Rough figures, taken from calculations and perturbed at random

* β-Si3N4, V_N vacancy beside phosphorus substituting for silicon: approximate HSE06 (remark: P_Si–v_N can rearrange into a lower defect) (0/-3) level measured from the valence band maximum 4.66 eV
* diamond cubic Si, N on the Si sublattice adjacent to a vacant Si site: approximate HSE06 +1/0 ionization level above the VBM 0.31 eV
* β-Ga2O3, C_O substitution: approximate HSE06 (remark: C_O(+5) may not be converged) energy of the +5/+4 transition above the valence band top 0.16 eV
* wurtzite AlN [P63mc], substitutional B on the Al site adjacent to Li occupying one Al site: approximate HSE06 0/-1 ionization level above the VBM 1.2 eV
* monoclinic HfO2, Y at a site normally held by Hf paired with the S-on-O substitution at nearest-neighbour distance: approximate HSE06 (remark: the host may rearrange around S_O–Y_Hf(+5); S_O–Y_Hf(+5) may not be converged; a level of S_O–Y_Hf may be missing) transition level above valence band (+5/+3) 1.59 eV
* cubic BAs [F-43m], substitutional As on the B sublattice next to Be at a B site: approximate HSE06 transition level above valence band (0/-1) 2.07 eV
* alpha-Al2O3 [R-3c], C_O-F_O pair: approximate HSE06 transition level for +2/+1 relative to the VBM 2.54 eV
* 4H-SiC, Si-on-C substitution as a nearest neighbour of the Ti-on-Si substitution: approximate HSE06 0/-1 ionization level above the VBM 2.74 eV
* bixbyite In2O3, N atom occupying an O site next to Sn on the In site: approximate HSE06 transition level above valence band (+2/+1) 1.21 eV
* fluorite CaF2, vacancy left by a missing Ca atom paired with H at an interstitial site at nearest-neighbour distance: approximate HSE06 (remark: v_Ca–H_i(-3) may not be converged) transition level above valence band (-1/-3) 7.57 eV
* monoclinic ZrO2, W_Zr substitution: approximate HSE06 thermodynamic charge transition level (+2/+1) from the valence band 2.84 eV
* rock-salt MgO, substitutional nitrogen on the oxygen sublattice next to a vacancy on the oxygen site: approximate HSE06 (remark: N_O–v_O(+5) may not be converged) +5/+2 level, VBM-referenced 0.3 eV